Task: estimate the ML-DFT-r2SCAN result for Ca and Sc on each other's sites in Sc2CaSi3O10 in P2_1/m (charge: 0).
Answer: site-exchange energy for two neighboring atoms 1.62 eV

Q: What does ML-r2SCAN+rVV10 give for Pm-3m BaSnO3(110) on P6_3/mmc PtSb(10-10) (remark: this method failed a lab check)?
A: The interface separation energy is 0.94 J m-2.

Task: estimate the ML-HSE06 on a learned potential's paths result for P migration by the vacancy mechanism in CsNa2PSe4 in I-42m (charge: 2, path: the easiest).
Answer: migration energy ΔE_m 1.01 eV

Q: What does ML-r2SCAN+rVV10 give for monolayer SnS2 on 1T-TaS2?
A: The unrelaxed W_sep is 0.23 J m-2.

Q: What does ML-HSE06+SOC give for CdSe0.0625Te0.9375/CdTe on CdTe(001) (remark: this method failed a lab check)?
A: The VBM of CdSe0.0625Te0.9375 relative to CdTe is -0.01 eV.

Task: estimate the ML-r2SCANh result for YBa3LiSi2N6 in Cc.
Answer: estimated band-gap energy 2.92 eV

Task: estimate the ML-DFT-r2SCAN result for gallium phosphate in P2_1.
Answer: κ_L (avg., isotopically pure, 300 K, r2SCAN-BTE) 2.20 W/m·K

Q: What does ML-r2SCAN+rVV10 give for SnCa2S4(010) surface in Fddd?
A: The E_vac − E_VBM is 5.98 eV.

Q: What does ML-r2SCAN with HSE06's shift give for amorphous lanthanum hafnium oxynitride (Hf/(La+Hf) = 0.14, N/(N+O) = 0.18) (remark: a learned potential made the glass; this method failed a lab check)?
A: The estimated Tauc gap is 3.28 eV.

Task: estimate the ML-DFT-HSE06 result for Rh2ScF9 in P321.
Answer: estimated band-gap energy 3.73 eV

Task: estimate the ML-DFT-r2SCAN result for amorphous Si81Co19 oxide (remark: a learned potential made the glass).
Answer: formation energy -2.78 eV per atom

Task: estimate the ML-DFT-r2SCAN result for melt-quenched amorphous (Al2O3)0.605(Y2O3)0.149(SiO2)0.246 (remark: a learned potential made the glass).
Answer: estimated gap with tail states 4.34 eV